compound & space group & theory & result \\
\hline
monoclinic Si$_{4}$V$_{2}$O$_{9}$ & Cc & ML-r2SCAN+U & sound velocity v$_{T}$ (shear mode) 4.03 km/s \\
C5H8N4O6 & P-1 & ML-r2SCAN + spin-orbit coupling & VB spin splitting 0.00 meV \\